Q: What does ML-DD-r2SCANH with spin-orbit coupling give for Mg6Zn3TeSe6S2 [P-1]?
A: The estimated band gap is 3.60 eV.